{"formula": "a-Ge₃As₃₅Te₅₂S₁₀", "xc": "an ML model of a learned potential", "mass density [g/cm3]": 5.09}
{"formula": "a-Ga₂₂Sb₄₄S₃₄", "xc": "an ML model of a learned potential", "mass density [g/cm3]": 4.84}
{"formula": "a-Ge₆₆Si₁₃S₂₁", "xc": "an ML model of a learned potential", "mass density [g/cm3]": 4.07}
{"formula": "a-Si₀.₈La₀.₂O₁.₁₅₇N₀.₄₉₆", "xc": "an ML model of a learned potential", "mass density [g/cm3]": 3.47}
{"formula": "a-Ge₂₅Sb₁₄S₆₁", "xc": "an ML model of a learned potential", "mass density [g/cm3]": 3.26}
{"formula": "a-Al₀.₈Ti₀.₂O₁.₃₉₃N₀.₁₃₈", "xc": "an ML model of a learned potential", "mass density [g/cm3]": 3.25}
{"formula": "amorphous Se88Ta12 oxynitride with 40% N", "xc": "an ML model of a learned potential", "mass density [g/cm3]": 4.27}
{"formula": "amorphous 51.8Sc₂O₃·26.8Ta₂O₅·21.4SiO₂", "xc": "an ML model of a learned potential", "mass density [g/cm3]": 5.06}
{"formula": "amorphous Al55Sc30Ti10Si5 oxide", "xc": "an ML model of a learned potential", "mass density [g/cm3]": 3.27}
{"formula": "amorphous As20Ge22Se52S6", "xc": "an ML model of a learned potential", "mass density [g/cm3]": 4.04}
{"formula": "amorphous As34Te53S13", "xc": "an ML model of a learned potential", "mass density [g/cm3]": 5.08}
{"formula": "amorphous 50.4Ta₂O₅·49.6SiO₂", "xc": "an ML model of a learned potential", "mass density [g/cm3]": 5.18}
{"formula": "a-Ga₁₁Ge₂₃Te₃₁Se₃₅", "xc": "an ML model of a learned potential", "mass density [g/cm3]": 4.84}
{"formula": "a-Ge₁₈As₅₃Se₂₉", "xc": "an ML model of a learned potential", "mass density [g/cm3]": 4.48}
{"formula": "a-Si₁₃Sb₁₈Se₄₁S₂₈", "xc": "an ML model of a learned potential", "mass density [g/cm3]": 3.70}
{"formula": "a-Y₀.₄₇Si₀.₄₃Al₀.₁O₀.₉₁₂N₀.₅₃₅", "xc": "an ML model of a learned potential", "mass density [g/cm3]": 4.11}